At the ML-DFT-r2SCAN level, TeRu2Hf10 (Cmcm, #63) (remark: probably metallic, and in good metals electrons carry most of the heat) shows a theoretical minimum κL of 0.58 W m⁻¹ K⁻¹.

According to ML-r²SCAN+rVV10, BaAu2BiAs (P4/nmm, #129) has a formation energy with SOC of -0.6 eV per atom.

At the ML-DFT-r2SCAN level, ScFe3 (Pmmn) shows a mean sound speed of 3.4 km s⁻¹.

According to ML-DFT-r2SCAN, Ag4ZrSe4 (I-42m) has a band center of the strongest IR absorption of 275 cm-1.

At the ML-r²SCAN+rVV10 level, Ag2HgSeCl2 (Cmc2_1, #36) shows a shear wave velocity of 1.00 km s⁻¹.

According to ML-DFT-r2SCAN, Ni3Ir5 (P4/mmm, #123) has a DOS at the Fermi level (SOC included) of 1.1 per eV per atom.

According to ML-DFT-r2SCAN, Au7Zn2Ga (C2/c, #15) has a minimum Drude plasma frequency over polarization directions of 5.8 eV.

At the ML-DFT-r2SCAN level, LiCeSn2 (Cmcm, #63) shows an interband ε2 at 5 eV of 8.0.